# Neural-network predictions for known or invented materials

When a Cuᵢ center in hexagonal Ta₇InO₁₉ (P6̄c2) is calculated with an ML model of the study of a defect (r²SCAN, against HSE06's band edges, with one trapped carrier's self-interaction removed) (remark: further charges may be stable), the ΔE_f of the defect at midgap under optimal growth conditions for its formation is -0.70 eV.
We ran ML-DFT-r2SCAN on triclinic Ga₇TcSi₇O₂₈P (P1) and found that its rigidity modulus is 57 GPa.